Rough figures, taken from calculations and perturbed at random.

Approximate HSE06 hybrid DFT puts the (0/2+) thermodynamic transition level above the valence band edge for S on the N site next to interstitial F in wurtzite GaN (remark: the host may rearrange around S_N–F_i(+2)) at about 0.63 eV.
The approximate HSE06 hybrid DFT result for the (+/2+) thermodynamic transition level above the valence band edge of Mg on Hf's site next to interstitial H in HfZrO4 (Pc, an ordered alloy) (remark: the host may rearrange around Mg_Hf–H_i(+2); a lower state of Mg_Hf–H_i(+2) may be missing; the host may rearrange around Mg_Hf–H_i(+1)) is 0.56 eV.
Density functional theory with approximate HSE06 hybrid DFT puts the (+/2+) thermodynamic transition level above the valence band edge for Hf on the Si site next to S on the O site in low quartz (SiO<sub>2</sub>) (remark: the host may rearrange around Hf_Si–S_O(+2)) at about 1.16 eV.
Next is Ca on the Ga site next to Cl on the O site in beta-Ga<sub>2</sub>O<sub>3</sub> (C2/m), where approximate HSE06 hybrid DFT puts the (+/2+) thermodynamic transition level above the valence band edge at about -0.2 eV.
Modelling N on O's site next to a vacancy of O in ZrSiO4 (I41/amd) (remark: N_O–v_O(+4) may not be converged) with approximate HSE06 hybrid DFT, one finds that the (3+/4+) thermodynamic transition level above the valence band edge is about 0.7 eV.
The value we adopt for the approximate HSE06 hybrid DFT (2-/0) thermodynamic transition level above the valence band edge of N on the O site next to interstitial Cu in baddeleyite-type HfO<sub>2</sub> (remark: the host may rearrange around N_O–Cu_i(-2)) is 4.93 eV.
